Estimated by a model fitted to DFT

According to ML-estimated r2SCAN+rVV10, the trigonal SiO2(01-11)/cubic LiI(110) interface has a W_sep of 0.57 J/m^2.

At the ML-estimated r2SCAN+rVV10 level, the cubic NbC(100)/hexagonal Dy(0001) interface shows a W_sep of 2.87 J/m^2.

According to ML-estimated r2SCAN+rVV10, the tetragonal VNi3(101)/orthorhombic RuB2(100) interface has a W_sep of 4.99 J/m^2.

At the ML-estimated r2SCAN+rVV10 level, the monoclinic AlNbO4(001)/rhombohedral RbTbSe2(11-20) interface shows a W_sep of 0.56 J/m^2.

At the ML-estimated r2SCAN+rVV10 level, the hexagonal Mg(0001)/trigonal GaAsO4(0001) interface (remark: this method failed a lab check: work of separation) shows a W_sep of 2.88 J/m^2.

At the ML-estimated r2SCAN+rVV10 level, Pnnm InS(010) on Fm-3m Li3Sb(111) shows a W_sep of 0.93 J/m^2.

At the ML-estimated r2SCAN+rVV10 level, the cubic ScPt(111)/cubic Au(110) interface shows a W_sep of 3.49 J/m^2.

According to ML-estimated r2SCAN+rVV10, the cubic NbIr3(100)/tetragonal CaHI(001) interface (remark: this method failed a lab check: work of separation) has a W_sep of 0.85 J/m^2.

At the ML-estimated r2SCAN+rVV10 level, the orthorhombic Y3Ge5(011)/cubic AlAs(100) interface (remark: this method failed a lab check: work of separation) shows a W_sep of 1.62 J/m^2.

According to ML-estimated r2SCAN+rVV10, P6/mmm HfB2(11-20) on P43212 ZnP2(001) (remark: this method failed a lab check: work of separation) has a W_sep of 1.97 J/m^2.

According to ML-estimated r2SCAN+rVV10, baddeleyite-type HfO2(001) covered by CuAu(101) (remark: this method failed a lab check: a work of adhesion's change between two substrates) has a W_sep of 1.05 J/m^2.

At the ML-estimated r2SCAN+rVV10 level, the TiSi2(010) (Cmcm)/hexagonal ZrB2(11-20) interface shows a W_sep of 3.76 J/m^2.

At the ML-estimated r2SCAN+rVV10 level, P63/mmc Ti(0001) on I-42m Cu2HgSiTe4(110) (remark: this method failed a lab check: work of separation) shows a W_sep of 2.73 J/m^2.

At the ML-estimated r2SCAN+rVV10 level, the orthorhombic HfSi2(010)/cubic SrTe(100) interface (remark: this method failed a lab check: work of separation) shows a W_sep of 0.67 J/m^2.

According to ML-estimated r2SCAN+rVV10, Al(001) on HfO2(100) (polar orthorhombic hafnia structure) (remark: this method failed a lab check: a work of adhesion's change between two substrates) has a W_sep of 1.14 J/m^2.

According to ML-estimated r2SCAN+rVV10, the orthorhombic Cu2GeTe3(010)/tetragonal IrO2(110) interface has a W_sep of 1.07 J/m^2.

At the ML-estimated r2SCAN+rVV10 level, the cubic ScNi2(110)/trigonal SiO2(01-11) interface (remark: this method failed a lab check: work of separation) shows a W_sep of 3.07 J/m^2.

According to ML-estimated r2SCAN+rVV10, the monoclinic Nb6C5(11-1)/hexagonal Ta2GaC(0001) interface has a W_sep of 4.3 J/m^2.

According to ML-estimated r2SCAN+rVV10, the rhombohedral RbErS2(10-14)/tetragonal La2O2Te(103) interface has a W_sep of 1.05 J/m^2.

At the ML-estimated r2SCAN+rVV10 level, the tetragonal W2B(211)/tetragonal Pt2Si(100) interface shows a W_sep of 4.04 J/m^2.

At the ML-estimated r2SCAN+rVV10 level, the cubic LaTe(100)/cubic RbCaF3(110) interface (remark: this method failed a lab check: work of separation) shows a W_sep of 0.9 J/m^2.

According to ML-estimated r2SCAN+rVV10, I4/mmm TiGa3(001) on Fm-3m Co2MnSn(111) has a W_sep of 4.05 J/m^2.

At the ML-estimated r2SCAN+rVV10 level, the trigonal La2O2S(01-11)/cubic BaS(100) interface shows a W_sep of 0.48 J/m^2.

At the ML-estimated r2SCAN+rVV10 level, the tetragonal MgGeAs2(100)/cubic SnF3(111) interface shows a W_sep of 1.03 J/m^2.

According to ML-estimated r2SCAN+rVV10, the orthorhombic SrRuO3(010)/cubic AlP(111)B interface (remark: this method failed a lab check: work of separation) has a W_sep of 1.39 J/m^2.

According to ML-estimated r2SCAN+rVV10, Pnma YCuS2(100) on Pnma GeSe(100) has a W_sep of 0.3 J/m^2.

According to ML-estimated r2SCAN+rVV10, the orthorhombic Pd7Se4(110)/tetragonal WSi2(101) interface has a W_sep of 2.53 J/m^2.

At the ML-estimated r2SCAN+rVV10 level, Bi2O3(−101) covered by Ir(001) (remark: this method failed a lab check: a work of adhesion's change between two substrates) shows a W_sep of 1.61 J/m^2.

According to ML-estimated r2SCAN+rVV10, In(101) on YTaO4(010) (M′-fergusonite structure) (remark: this method failed a lab check: a work of adhesion's change between two substrates) has a W_sep of 0.44 J/m^2.

According to ML-estimated r2SCAN+rVV10, the tetragonal Pt2Si(101)/hexagonal NiAs(10-11) interface has a W_sep of 2.4 J/m^2.

At the ML-estimated r2SCAN+rVV10 level, the orthorhombic Nb2B3(010)/cubic BeTe(110) interface (remark: this method failed a lab check: work of separation) shows a W_sep of 2.1 J/m^2.

According to ML-estimated r2SCAN+rVV10, P63/mmc Ti2InN(0001) on Pnma Pd3B(010) has a W_sep of 4.41 J/m^2.